# Values estimated by a neural network for real and hypothetical materials (not simulated directly)

Formula	Space group	Theory	Electron effective mass m* [mₑ]
RbNaY2F8	Pmmm	ML-r2SCAN meta-GGA	0.66